Crystal	Space group	Method	Remark	r2SCAN gap without SOC [eV]
MgNaCs2P2At	#1	ML-r²SCAN	-	1.15
GaNaGeAs2	#160	ML-r²SCAN	-	0.61
Ca2InSbSe5	Cmc21	ML-r²SCAN	-	1.13
NH4Cl	P-43m	ML-r²SCAN	-	5.84
ScRbAs2Se6	#43	ML-r²SCAN	-	1.80
CsSbSi2S7	#5	ML-r²SCAN	-	1.54
CaKRb3Cl6	#167	ML-r²SCAN	-	5.93
La2Al2GeS8	Cmc21	ML-r²SCAN	-	2.33
CaBiNaS3	#2	ML-r²SCAN	-	2.05
Be3Li6K7Cs3I10Br12	#43	ML-r²SCAN	-	4.59
Hg3Cd4BeSe8	#160	ML-r²SCAN	-	0.46
C13H16Cl2S2	#9	ML-r²SCAN	-	3.17
Ti2NiO5	#63	ML-r²SCAN	-	1.80
InDyI3Br	#2	ML-r²SCAN	4f levels left out	2.35
BaMnOS	Pbcm	ML-r²SCAN	-	2.16
Al4Ba5Te4O7	#44	ML-r²SCAN	-	2.06
InNiAgSe3	#8	ML-r²SCAN	-	0.20
Cr2BaRb2O8	#166	ML-r²SCAN	-	3.33
C9H19CuN4O5	#11	ML-r²SCAN	-	2.12
In3SCl7	Cm	ML-r²SCAN	-	3.07
C7H8Cd2P4	C2	ML-r²SCAN	-	2.57
K2Br3I3	#189	ML-r²SCAN	-	1.40
Hg3Rb2S4	#72	ML-r²SCAN	-	2.14
C2H2BBrF3N	P-1	ML-r²SCAN	-	4.65